# Estimates from a network trained on simulations for real and hypothetical materials

1. In0.375Al0.625As0.6875P0.3125/In0.4375Al0.5625As on InP(001): ML-HSE06 + spin-orbit coupling (remark: this method failed a lab check) hole barrier from the first layer into the second -0.06 eV
2. AlGaAs (12.5% Al)–In0.4375Ga0.5625As0.9375P0.0625 heterointerface, strained to In0.875Al0.125P (001): ML-HSE06 + spin-orbit coupling (remark: this method failed a lab check) hole barrier from the first layer into the second 0.07 eV
3. In0.3125Ga0.6875As0.625P0.375–Al0.5625Ga0.4375As0.4375Sb0.5625 heterointerface, strained to GaAs (001): ML-HSE06 + spin-orbit coupling (remark: this method failed a lab check) hole barrier from the first layer into the second -0.58 eV
4. In0.25Ga0.75P/In0.375Ga0.625P on GaAs(110): ML-HSE06 + spin-orbit coupling (remark: this method failed a lab check) hole barrier from the first layer into the second 0.03 eV